ML-r2SCAN+rVV10 predicts that Sr(111) on a C-terminated tungsten carbide-type WC(0001) substrate (remark: this method failed a lab check) has an ideal work of separation (W_sep) of 3.43 J/m².